# A fitted model's guesses for materials that may not exist

[ML-r2SCAN+rVV10] two-layer CoSb₂O₃Br₂ (remark: this method failed a lab check): W_sep = 0.251 J/m²
[ML-r2SCAN+rVV10] BL AlTe (SG #194) (remark: this method failed a lab check): W_sep = 0.215 J/m²
[ML-r2SCAN+rVV10] bilayer SrPbF4 (remark: this method failed a lab check): W_sep = 0.358 J/m²
[ML-r2SCAN+rVV10] two-layer CoTi₂N₂S₂ (remark: this method failed a lab check): W_sep = 0.364 J/m²